Predictions of a model fitted to DFT (not calculations).

ML-DD-r2SCANH with spin-orbit coupling run on CsLuMo2O8 (space group Pmmm) finished: estimated electronic band gap = 6.72 eV